Estimated by a model fitted to DFT

* Nb3Pt(111) on dysprosium dihydride (111): ML-predicted r2SCAN+rVV10 work of separation 2.81 J/m²
* lead(111) on zirconium diboride (0001): ML-predicted r2SCAN+rVV10 work of separation 2.59 J/m²
* P6/mmm BaAg5(10-10) on R-3m Sr2NI(10-14): ML-predicted r2SCAN+rVV10 (remark: this method failed a lab check: work of separation) work of separation 0.76 J/m²
* tungsten mononitride (10-10) on SrCuAs(10-10): ML-predicted r2SCAN+rVV10 (remark: this method failed a lab check: work of separation) work of separation 1.02 J/m²
* P4/mbm YB4(100) on P4/mmm TiAl(001): ML-predicted r2SCAN+rVV10 work of separation 3.15 J/m²
* ZrW2(110) on orthorhombic bismuth vanadate (010): ML-predicted r2SCAN+rVV10 (remark: this method failed a lab check: work of separation) work of separation 2.58 J/m²
* C2/c Cu6Sn5(001) on Fd-3m HfW2(110): ML-predicted r2SCAN+rVV10 work of separation 3.89 J/m²
* Mg(0001) on N-ended TaN(10−12) (tungsten carbide structure): ML-predicted r2SCAN+rVV10 (remark: this method has passed no lab check, and failed one on pairs that react) work of separation 2.3 J/m²
* I4/mmm Gd2BiO2(001) on R-3m CuRhO2(01-12): ML-predicted r2SCAN+rVV10 (remark: this method failed a lab check: work of separation) work of separation 3.36 J/m²
* Ru5Si3(010) on Ba2ZrO4(001): ML-predicted r2SCAN+rVV10 (remark: this method failed a lab check: work of separation) work of separation 1.7 J/m²
* calcium orthogermanate (100) on Ba2HfS4(110): ML-predicted r2SCAN+rVV10 work of separation 0.57 J/m²
* P4/mmm CoPt(101) on R-3m NaErS2(10-11): ML-predicted r2SCAN+rVV10 (remark: this method failed a lab check: work of separation) work of separation 1.35 J/m²
* potassium tetrachloropalladate(II) (201) on cubic cadmium sulfide (110): ML-predicted r2SCAN+rVV10 work of separation 0.31 J/m²
* platinum diselenide (0001) on copper cadmium germanium sulfide (010): ML-predicted r2SCAN+rVV10 (remark: this method failed a lab check: work of separation) work of separation 0.41 J/m²
* Pnma Ni2Si(101) on Fd-3m Si(110): ML-predicted r2SCAN+rVV10 (remark: this method failed a lab check: work of separation) work of separation 3.22 J/m²
* aluminum(110) on chrome carbide (001): ML-predicted r2SCAN+rVV10 work of separation 3.36 J/m²
* N-terminated Ti3AlN(111) (antiperovskite structure) covered by osmium(0001): ML-predicted r2SCAN+rVV10 (remark: this method has passed no lab check, and failed one on pairs that react) work of separation 4.54 J/m²
* I4/mmm TiH2(101) on 4H SiC(0001)B: ML-predicted r2SCAN+rVV10 (remark: this method failed a lab check: work of separation) work of separation 3.24 J/m²
* Ti9Se2(010) on neodymium oxyselenide (01-11): ML-predicted r2SCAN+rVV10 (remark: this method failed a lab check: work of separation) work of separation 1.29 J/m²
* dicobalt silicide (001) on iron(II,III) oxide (100): ML-predicted r2SCAN+rVV10 work of separation 2.54 J/m²
* Pd7Se4(010) on praseodymium oxyiodide (001): ML-predicted r2SCAN+rVV10 (remark: this method failed a lab check: work of separation) work of separation 0.4 J/m²
* boron oxide (01−11) (trigonal boria structure) covered by niobium(110): ML-predicted r2SCAN+rVV10 (remark: this method failed a lab check: a work of adhesion's change between two substrates) work of separation 0.98 J/m²
* silver zinc tin sulfide (001) on potassium oxide (111): ML-predicted r2SCAN+rVV10 work of separation 1.02 J/m²
* rhombohedral molybdenum disulfide (0001) on silica(101) [P4_12_12]: ML-predicted r2SCAN+rVV10 work of separation 0.65 J/m²
* magnesium aluminate (001) (spinel structure) covered by platinum(001): ML-predicted r2SCAN+rVV10 (remark: this method failed a lab check: a work of adhesion's change between two substrates) work of separation 1.13 J/m²
* Im-3m Ta(100) on Fm-3m Mg2Ge(110): ML-predicted r2SCAN+rVV10 (remark: this method failed a lab check: work of separation) work of separation 2.41 J/m²
* titanium trialuminide (101) on Nb5Se4(100): ML-predicted r2SCAN+rVV10 work of separation 1.27 J/m²
* protactinium(110) on hafnium triselenide (001): ML-predicted r2SCAN+rVV10 (remark: this method failed a lab check: work of separation) work of separation 2.18 J/m²
* zinc indium selenide (100) on InGaN2(100) [wurtzite (11-20)]: ML-predicted r2SCAN+rVV10 work of separation 0.63 J/m²
* Ti3Ge(110) on Nb3Pt(110): ML-predicted r2SCAN+rVV10 work of separation 3.93 J/m²
* P6/mmm HfB2(10-11) on P63/mmc Tl(0001): ML-predicted r2SCAN+rVV10 work of separation 1.56 J/m²
* Amm2 KNbO3(010) on Fd-3m MgAl2O4(110): ML-predicted r2SCAN+rVV10 work of separation 2.47 J/m²